Estimates for ideal, clean interfaces

Formula & Method & Work of separation [J/m²] \\
\hline
cubic HoTl(100) on η′-Cu6Sn5(001) & estimated r2SCAN+rVV10 & 2.82 \\
I4/mmm Tb2O2Te(103) on F-43m ZnSe(110) & estimated r2SCAN+rVV10 & 0.63 \\